Values estimated by a neural network for known or invented materials:

Y3ThN4 (Pm-3m) by ML-r²SCAN => density 7.51 g/cm³
Mg3KGeAs (C222) by ML-HSE06 => estimated least direct gap with spin-orbit coupling 1.10 eV
GeMoO5 (P-1) by ML-r2SCAN+rVV10 => net magnetic moment 0.000 μB per atom
manganese molybdate (MnMoO4) (I41md) by ML-HSE06 => lead of parallel spins over the best other order 14 meV per magnetic atom